Properties predicted by machine learning for possibly hypothetical materials (not calculations)

1. amorphous tin zinc tungsten indium oxide (Sn₀.₃₇Zn₀.₃₄W₀.₁₇In₀.₁₂O₁.₇₇): ML-r²SCAN+rVV10 (remark: a learned potential made the glass) ρ 6.50 g cm⁻³
2. Nb4GeC2N [P-6m2], (20-21) surface: ML-RPBE hydrogen adsorption energy calculated with the RPBE functional -0.35 eV
3. Sr₈Sb₅S [I4̄]: ML-r²SCAN+rVV10 bulk modulus B 36.2 GPa
4. WTi9Sn2 [P4/mmm]: ML-r2SCAN predicted bandgap 0.00 eV
5. Mn₂O₂(PtO₃) [Pbcm]: ML-r²SCAN+rVV10 predicted bandgap 0.37 eV
6. NaBaCuHfSe4 [I-4]: ML-r²SCAN+rVV10 heat of formation -1.41 eV atom⁻¹
7. CsI (caesium iodide) [Cmcm]: ML-r²SCAN and r²SCAN+rVV10 ε_inf 2.94
8. La₄PtSn₈ [Pmm2]: ML-r²SCAN, quasi-harmonic to first order mean linear thermal expansion coefficient at room temperature from r2SCAN 12.6 ppm/°C